Approximate values: calculated results with some random noise added.

Q: What is the approximate r2SCAN meta-GGA migration barrier ΔEm in all three dimensions (upper limit) for interstitial vanadium diffusion in rutile SnO2 (q = +4, unpaired electrons: 1)? A: about 1.46 eV.
According to approximate r2SCAN with HSE06 band edges, the Schottky barrier height for electrons for a CaAg/Ge(001) stack (remark: this method failed its lab check) equals 0.23 eV.
Approximate HSE06 hybrid DFT | Be in place of Al or Ga at the interface of Al0.25Ga0.75As on GaAs(001) (1.56×10¹⁴ per cm²) | dopant energy on the Al sublattice deep inside Al0.25Ga0.75As, relative to the primary interface site | about 0.04 eV
Property: energy of the lowest-lying structure found with net charge 0 and pair distance 4.64 Å, referenced to the closest pair; system: a calcium–fluorine defect pair (Ca_La–F_O) in rhombohedral perovskite AlLaO3; approximate r2SCAN meta-GGA value: 0.1 eV.
In the approximate r2SCAN+rVV10 description of 1L-MoS2/NiTe2, the rigid work of separation is 0.4 J m⁻².
Evaluating the E_seg (from bulk Ge) for substitutional Bi on the Ge site at the GaAs/Ge(001) interface (0.78×10¹⁴ atoms/cm²) with approximate r2SCAN meta-GGA gives -0.06 eV.
The approximate HSE06 hybrid DFT functional places the E_CBM - E(1+/1-) for a fluorine–magnesium defect pair (F_O–Mg_Ti) in anatase TiO2 (remark: the host may rearrange around F_O–Mg_Ti(+1)) at about 2.33 eV.
Here the migration energy barrier along the [0 0 1] direction for interstitial bromine diffusion in β-Si3N4 (q = -1) is given by approximate HSE06 hybrid DFT as about 0.2 eV.
With approximate r2SCAN meta-GGA, the migration energy barrier along the [1 0 1] direction for interstitial arsenic diffusion in monoclinic ZrO2 (q = +5) is about 2.2 eV.
